Crystal & Space group & Case & Functional & Remark & Result \\
\hline
triclinic Bi$_7$WSi$_8$O$_{28}$(100) surface & P1 & - & ML-r²SCAN & - & IP 4.51 eV \\
non-crystalline Nb-Ti-La-O (cation ratio Nb:Ti:La = 75:14:11) & - & - & ML-r2SCAN+rVV10 & a learned potential made the glass & per-atom formation energy -3.02 eV/atom \\
TiCoRhIr & Pmmm & (110) surface & ML-r²SCAN & - & work function 4.36 eV \\
orthorhombic Y$_4$CuSn$_8$ & Pmm2 & - & ML-r²SCAN & - & average linear thermal expansion coefficient at 300 K 13.8 ppm/K \\
silicon (001) with a Pd$_5$B$_2$ overlayer, with Ge segregation & - & - & ML-r²SCAN & - & areal energy density of the interface 0.21 J m⁻² \\
MgSiN2 & Pna21 & - & ML-r²SCAN & - & average linear thermal expansion coefficient at 300 K 3.8 ppm/K \\
4H-SiC (0001) with a Nb$_3$Pt overlayer & - & - & ML-r2SCAN with HSE06 band edges & this method failed a lab check & barrier height Φ$_{Bn}$ 0.94 eV \\
I4/mcm W2B(001) on Pmn21 Cu2CdSiSe4(110) & - & - & ML-r2SCAN+rVV10 with HSE06 band edges & this method failed a lab check & barrier height Φ$_{Bn}$ 0.44 eV \\
orthorhombic KLiNbOF$_5$ & Pna2$_1$ & - & ML-r²SCAN & - & predicted bandgap 5.37 eV \\
CdNb on amorphous HfSiO4 & - & - & ML-r²SCAN & a learned potential made the glass & unrelaxed W$_{ad}$ 0.47 J m⁻² \\
NaNbO3/KTa0.25Sb0.75O3 on PbSnO3(001) & - & - & an ML model of a dielectric-dependent hybrid with spin–orbit coupling & this method failed a lab check & conduction band offset E$_c$(second layer) − E$_c$(first layer) -0.87 eV \\
Ca2Ta2O7 & C2/m & F on O's site, in the growth that favours it most & ML-r2SCAN with HSE06 band edges & further charges may be stable & formation energy with the Fermi level at midgap -0.09 eV \\
ScPdAuIn & P63mc & - & ML-r²SCAN & - & G 36.9 GPa \\
trigonal Fr$_2$Rb$_2$NaLiSb$_2$ & P3m1 & - & ML-HSE & - & predicted bandgap 0.91 eV \\
YZrTaTiSb2P2 & Pm & - & ML-r²SCAN & - & electron-phonon resistivity at 300 K 47 micro-ohm cm \\
orthorhombic Zr$_3$N$_4$ & - & - & ML-r²SCAN & - & hole effective mass m$_h$* 0.85 mₑ \\
ZrSnV2 & P4/mmm & (113) surface & ML-GGA-PBEsol & - & E$_{surf}$ 1.84 J m⁻² \\
FeCoRuMg & F-43m & (100) surface & ML-RPBE & - & E$_{ad}$ of N using RPBE -1.03 eV \\
tetragonal MnFeZn(112) surface & I4mm & - & ML-r²SCAN & - & ΔE_F* (r2SCAN) -1.41 eV \\
hexagonal TaNb$_3$Ru$_6$(11$\bar{2}$2) surface & P6$_3$/mcm & - & ML-r²SCAN & - & work function 4.37 eV \\
tetragonal Mg$_2$GeSe$_4$ & I$\bar{4}$ & germanium-site nitrogen & ML-r2SCAN+rVV10 with HSE06 band edges & further charges may be stable & ε(-/0) − E$_v$ 1.62 eV \\
Pm-3m YMg(100) on Ia-3 Lu2O3(110) & - & - & ML-r2SCAN+rVV10 with HSE06 band edges & this method failed a lab check & barrier height Φ$_{Bn}$ 0.92 eV \\
rhombohedral NaBiTe$_2$ & R$\bar{3}$m & - & ML-HSE & - & predicted bandgap 1.55 eV \\
triclinic NbBr$_2$Te$_2$ & P1 & - & ML-r2SCAN+rVV10 & - & m$_e$* 1.06 mₑ \\